A fitted model's guesses (not calculations).

We ran ML-r²SCAN on the interface between Sc₃In and Si(001) and found that its specific interfacial energy is -0.69 J m-2.
We ran ML-r²SCAN on ZrGe on ZnS(001) and found that its specific interfacial energy is -0.19 J m-2.
When the interface between V and ZnO(101̄0) is calculated with ML-r²SCAN, the specific interfacial energy is -0.96 J m-2.
When the interface between VGe₂ and α-Ga₂O₃(0001) is calculated with ML-r²SCAN, the specific interfacial energy is 0.96 J m-2.
We ran ML-r²SCAN on the interface between Re₃B and Si(001), with Al segregation and found that its specific interfacial energy is 1.28 J m-2.
We ran ML-r²SCAN on the interface between Nb₃Te₄ and AlN(0001̄) and found that its specific interfacial energy is 2.06 J m-2.
We ran ML-r²SCAN on the interface between Ag₃Sn and AlGaN₂(0001̄) and found that its specific interfacial energy is 1.79 J m-2.
We ran ML-r²SCAN on the interface between CaSi and F-terminated diamond(111) and found that its specific interfacial energy is -5.59 J m-2.
When the interface between Ir₂Si and O-terminated diamond(001) is calculated with ML-r²SCAN, the specific interfacial energy is -1.11 J m-2.
We ran ML-r²SCAN on the interface between WC and Si(001) and found that its specific interfacial energy is 2.56 J m-2.
When the interface between AuGa₂ and BeTe(001) is calculated with ML-r²SCAN, the specific interfacial energy is 0.57 J m-2.
When the interface between NbNi₃ and ZnTe(110) is calculated with ML-r²SCAN, the specific interfacial energy is 1.18 J m-2.
We ran ML-r²SCAN on the interface between NbGe₂ and InGaP₂(001) and found that its specific interfacial energy is 0.95 J m-2.
When the interface between ScRu and CdS(0001̄) is calculated with ML-r²SCAN, the specific interfacial energy is -1.23 J m-2.
We ran ML-r²SCAN on the interface between LaPt₂ and ZnTe(001) and found that its specific interfacial energy is -0.03 J m-2.
We ran ML-r²SCAN on the interface between RuGa and AlP(001) and found that its specific interfacial energy is 0.85 J m-2.
When the interface between Cd and Cd₂SeTe(110) is calculated with ML-r²SCAN, the specific interfacial energy is 0.40 J m-2.
We ran ML-r²SCAN on the interface between MoNi₃ and 4H-SiC(0001̄) and found that its specific interfacial energy is 1.39 J m-2.
When Ca on 6H-SiC(0001) is calculated with ML-r²SCAN, the specific interfacial energy is 1.08 J m-2.
We ran ML-r²SCAN on the interface between PdTe₂ and F-terminated diamond(111) and found that its specific interfacial energy is -4.69 J m-2.
When the interface between Pt₃Zn and In₂AsP(001) is calculated with ML-r²SCAN, the specific interfacial energy is 0.20 J m-2.
When the interface between PdIn and diamond(001) is calculated with ML-r²SCAN, the specific interfacial energy is 4.72 J m-2.
We ran ML-r²SCAN on the interface between YS and AlN(101̄0) and found that its specific interfacial energy is 1.40 J m-2.
When the interface between Co₂Si and Ge(111) is calculated with ML-r²SCAN, the specific interfacial energy is 1.22 J m-2.